amorphous SiO2/HfO2 with an oxide layer of Ce, at 10.9×10¹⁴ cations/cm² by ML-r2SCAN (remark: a learned potential made the glass; this method failed a lab check; the HfO2 is largely crystalline) → ΔV_T -0.486 V
GaAs(100) contacted by AuPb₃ by ML-r2SCAN with HSE06 band edges (remark: this method failed a lab check) → n-SBH 0.85 eV
interface of InAsP (P content 43.75%) with In₀.₂₅Al₀.₀₆₂₅Ga₀.₆₈₇₅As₀.₇₅Sb₀.₂₅, strained to InP (001) by ML-HSE06 + SOC (remark: this method failed a lab check) → conduction-band edge of In₀.₂₅Al₀.₀₆₂₅Ga₀.₆₈₇₅As₀.₇₅Sb₀.₂₅ above that of InAs₀.₅₆₂₅P₀.₄₃₇₅ 0.19 eV
CuGe₁₄ZnO₁₆ (#47) by ML-r2SCAN → effective mass of electrons 5.4 m_e